formula & space group & case & method & remark & formation energy in the -1 charge state with the Fermi level at the valence band maximum [eV] \\
\hline
AgGaTeSe & Cc & Mg on Ga's site, in the growth that favours it most & ML-r2SCAN+rVV10 with HSE06 band edges & further charges may be stable & 1.24 \\
Ca2YHO3 & P4/nmm & H vacancy, in the growth that favours it most & ML-r2SCAN with HSE06 band edges & further charges may be stable & 4.13 \\
LaMg2NbN4 & Pmn21 & substitutional Ti impurity at the La site, in the growth environment that most promotes this defect & ML-r2SCAN with HSE06 band edges & further charges may be stable & 5.85 \\
BeCd4Te5 & I-4m2 & substitutional Fe impurity at the Be site, in the growth environment that most promotes this defect & ML-r2SCAN+rVV10 with HSE06 band edges & further charges may be stable & 1.99 \\